Values estimated by a neural network for materials that may not exist (not simulated directly).

| Formula | Space group | Case | Functional | Remark | Result |
|---|---|---|---|---|---|
| V2Mo3O14 | R-3m | - | ML-r2SCAN+rVV10 | - | compression modulus 54 GPa |
| a-Sb41Te8S51 (at.%) | - | - | ML-r2SCAN with HSE06's shift | a learned potential made the glass; this method failed a lab check | estimated band gap energy by the Tauc method 1.5 eV |
| BeO (10−10) with a Re (0001) overlayer | - | - | ML-r2SCAN+rVV10 with HSE06 band edges | - | electron Schottky barrier 5.4 eV |
| Sn2SbTe2 | R3m | - | ML-r²SCAN | - | estimated Eg 0.0 eV |
| BaSi on top of ZnO (10-10) | - | - | ML-r2SCAN with HSE06 band edges | this method failed a lab check | electron Schottky barrier -0.3 eV |
| a-(SiO2)0.75(Y2O3)0.181(La2O3)0.069 | - | - | ML-r2SCAN with HSE06's shift | a learned potential made the glass; this method failed a lab check | estimated band gap energy by the Tauc method 6.5 eV |
| Hf3Si/a-Al2O3 | - | - | ML-r²SCAN | a learned potential made the glass; this method failed a lab check | effective work function 3.7 eV |
| Cu3Au(111) on YF3(111) (β-YF3 structure) | - | - | ML-r2SCAN+rVV10 with HSE06 band edges | - | electron Schottky barrier 4.4 eV |
| NaCuAlF6 | Pnma | - | ML-r²SCAN | - | effective mass of a hole (m*h) 27 mₑ |
| magnesium metatitanate | R-3 | (01-12) surface plane, from the bulk band edges | ML-HSE | - | E_vac − E_VBM 7.6 eV |
| Ba3Hf2V9Ru3O36 | P-1 | - | ML-r²SCAN | - | conduction-band effective mass 11 mₑ |
| Bi2Se3O10 (11-1) deposited on Ru (10-10), lattice match 2 | - | - | ML-r2SCAN+rVV10 | this method failed a lab check | interface separation energy 2.1 J m⁻² |